Surrogate-model predictions

## Y₆IO₁₂ (P31m, #157)
ML-r2SCAN+U results
shear modulus: 63 GPa

## Li5Mn7O16 (Pnnm)
ML-r2SCAN+U results
shear modulus: 73 GPa

## Hf₃B₃Sb₂ (P3̄m1, #164)
ML-LDA results
shear modulus: 50 GPa

## Hf₂Al₂O (P4/mmm, #123)
ML-r2SCAN+rVV10 results
shear modulus: 73 GPa